All results below come from a machine-learned surrogate that estimates what the named method would give; none is a calculation or measurement. Some random noise has been added.

In the ML-estimated HSE06 description of the complex formed when Nb at an interstitial site joins a complex of one vacancy and three Ge on adjoining lattice sites in Si, the capture energy (drop in energy on adding one neutral interstitial to the neutral cluster) is about 2.9 eV.
In ML-estimated r2SCAN+rVV10, the relaxed work of separation (cost per unit area of detaching the film, with the impurity on the more favourable face) associated with the Au(111)/MoB(112) (α-MoB structure) stack with 9.5e14 atoms/cm² of B between the layers (remark: this method has passed no lab check, and failed one on pairs that react) is about 2.16 J/m2.
For the HfNi2Si2/Si(001) interface with one Li atom in an interstitial position (remark: an idealized interface), the ML-estimated r2SCAN dopant segregation energy (positive if the dopant prefers the semiconductor interior to every interface site) is -1.19 eV.
Our ML-estimated HSE06 estimate of the pair binding strength (energy by which the neutral pair lies below its separate neutral constituents) for the As-on-Te substitution with an interstitial B atom as its nearest neighbour in CdTe is 2.3 eV.
Question: For Zn at a site normally held by Si at the Si(111) face beneath a layer of Mo (remark: an idealized interface), what is the interfacial segregation energy (energy at the preferred interface site, taking the semiconductor interior as zero) in ML-estimated r2SCAN? Answer: -1.5 eV.
With exchange and correlation described by ML-estimated r2SCAN, the relaxed work of separation (cost per unit area of detaching the film, with the impurity on the more favourable face) for Pt(111)/CaF2(111) (fluorite structure) with a sheet density of 9.0e14 S atoms per cm² between film and substrate (remark: not checked against measurements) is about 0.1 J/m².
The ML-estimated HSE06 data give the neutral binding energy (referenced to the two isolated neutral defects, positive if pairing is favoured) for interstitial Zr as a nearest neighbour of interstitial Li in BAs (F-43m) as about 1.0 eV.
Here the work of separation for a layer of Ag(111) on a substrate of Pd2Si(10-11) (Fe2P structure) with S at an areal density of 3.5 nm^-2 sandwiched between them (remark: not checked against measurements) is given by ML-estimated r2SCAN as 1.0 J/m².
Here the dopant segregation energy for the Sc interstitial at the SiGe(110) face beneath a layer of V5Si3 (relaxed from COD 1539602) (remark: an idealized interface) is given by ML-estimated r2SCAN as -2.49 eV.
